Note: every value here is a machine-learned estimate of the named method's result; none was calculated or measured. Some random noise has been added.

The surrogate hybrid DFT (HSE06) prediction for the association energy (positive = bound) for neutral pair from neutral constituents of S on O's site next to interstitial Fe in wurtzite ZnO (P63mc) is about 0.3 eV.
According to surrogate hybrid DFT (HSE06), the binding energy (positive if they attract) (between neutral defects) for P on O's site next to interstitial Hf in α-Al2O3 (R-3c) equals 6.6 eV.
If surrogate hybrid DFT (HSE06) is used for the Mg_{Si}–Br_{Si} pair in zinc-blende SiGe (F4̄3m, ordered alloy), the resulting pair binding energy for neutral defects (energy cost of separating the pair) is 1.8 eV.
The short answer is that the surrogate DFT (r2SCAN) interface segregation energy for the Fe_i defect sitting between the Ag film and the Ge(111) surface (remark: an idealized interface) is about -1.6 eV.
Property: E_bind (> 0 is attractive) for neutral pair from neutral constituents; system: O on Si's site next to interstitial Fe in diamond cubic Si (Fd-3m); surrogate hybrid DFT (HSE06) value: 2.07 eV.
